# Predictions of a model fitted to DFT for possibly hypothetical materials

Crystal & Space group & Case & Method & r2SCAN-calculated adsorption energy E_ads for CO [eV] \\
\hline
intermetallic TaCoBe2 & Pmmn & (001) face & ML-DFT (r2SCAN) & -2.41 \\